README: all listed values are machine-learned estimates of what the stated method would give and should not be cited as calculations or measurements. Some random noise has been added.

The ML-HSE06 hybrid DFT prediction for the incremental binding energy (separate cluster and interstitial minus the combined complex, all neutral) of a vacancy whose nearest neighbours include four Al in Si-I with an interstitial Cl atom attached is 5.5 eV.
Applied to a Cr_Ti-Ru_Sr pair in antiferrodistortive strontium titanate, ML-HSE06 hybrid DFT gives the binding energy Eb (energy cost of separating the pair) for neutral defects as 2.8 eV.
For reference, the ML-HSE06 hybrid DFT E$_b$ for neutral pair from neutral constituents (energy released on pairing) for a defect pair of an interstitial Cu atom and a substitutional Ni impurity at the Si site (Cu$_{\mathrm{i}}$–Ni$_{\mathrm{Si}}$) in 4H-SiC (No. 186) is about 3.3 eV.
Turning to an interface between Zr2Si (relaxed from COD 2310931) and Si (111) containing the B_Si substitutional defect (remark: an idealized interface), the ML-r2SCAN meta-GGA segregation energy (dopant energy at the best interface site minus that inside the semiconductor) amounts to -0.8 eV.
The short answer is that the ML-r²SCAN+rVV10 work of separation after relaxation for the Ag (001)/tungsten carbide-structured TaN (10-10) interface with 1.09 ML of Cr (remark: this method has passed no lab check, and failed one on pairs that react) is about 3.4 J m⁻².
In ML-HSE06 hybrid DFT, the binding energy (positive if they attract) (between neutral defects) associated with a vacancy of Al next to interstitial F in rhombohedral LaAlO3 (R-3c) is 1.4 eV.
At the ML-HSE06 hybrid DFT level, the binding energy of the complex for neutral defects (> 0 is attractive) for Cu_Ge–Ti_i in diamond-cubic Ge is about 2.5 eV.
For the Y–Li complex (Y_Ge–Li_i) in rutile GeO2 (P42/mnm, No. 136), we find the ML-HSE06 hybrid DFT pair binding energy (neutral defects, energy cost of separating the pair) to be about 3.3 eV.
Evaluating the film-substrate work of separation (including relaxation, with the impurity remaining on the surface where it is more stable) for the TiN (001)/Nb2O5 (111) interface with 5.0e14 atoms/cm² of S (remark: not checked against measurements) with ML-r2SCAN meta-GGA gives 0.45 J m⁻².
